Estimates, from a fitted model

# ML-estimated Debye temperature [K]; ML-estimated CTE [×10⁻⁶ K⁻¹]; ML-estimated volume per atom [Å³]; ML-estimated melting point [kelvins]; ML-estimated hardness [GPa]
La6CdAs15 (Imm2): 264 12.3 24.4 1500 4.29
Ti9Fe3Sb4: 327 11.8 16.98 1700 7.3
Ni3Sn2As: 298 13.4 15.79 1200 4.67
NbPbS2: 188 11.2 21.4 1400 2.01
Yb0.92Y0.08: 119 23.9 40.2 1100 0.307
Al3Ta5: 323 7.9 16.86 2200 10.2
Li2Cr3As3: 292 17.7 15.85 1300 3.94
SnGa3N (Pm-3m): 255 14.3 17.61 640 3.39
Sc5Sn2Al: 357 12.6 22.3 1800 5.6
Tb5Fe2Sn4: 239 12.4 24.3 1600 4.14
HfTiO: 430 8.4 13.85 2300 8.9
Mn7Te: 338 18.8 14.48 1500 4.62
Re0.4Ru0.6: 474 6.1 14.00 2600 6.7
Cl7RbSnTe: 148 31.5 30.1 570 0.88
LaCu0.873Ni0.097Sb2 (P4/nmm): 235 15.5 24.7 1400 2.77
In4SbP3: 266 5.0 27.3 1100 4.06
BaNb2Bi2O9 (Cmc2_1): 344 8.5 14.04 1500 4.61
La(SnW)2: 226 9.1 22.3 1800 4.22
SmSP: 344 11.1 20.8 1900 4.66
Dy3Co11Ge4: 368 11.8 14.23 1500 7.2
Cr3Ge4: 416 18.0 14.32 1100 4.83
Sr8Ga11.86Si34.14: 382 10.7 20.1 1100 6.4
CaFeSi: 379 14.1 19.16 1500 6.2
RbIr2Br7: 121 27.8 29.3 710 1.21
Mo5Si0.87P2.13: 452 7.9 14.10 2100 13.0
TiSiP0.9N0.1: 645 9.5 14.50 1700 10.0
CrZrTaN3 (Fm-3m): 526 7.8 10.55 2300 17.8
Er3GeRh: 219 11.6 22.9 1600 4.38
BiRhP: 321 9.4 19.21 1300 6.6
ScGaAl: 414 14.5 18.18 1500 3.86
AlCu2C: 430 12.2 11.48 1400 6.0
NbTaGdCrZr: 219 7.4 20.4 1600 3.48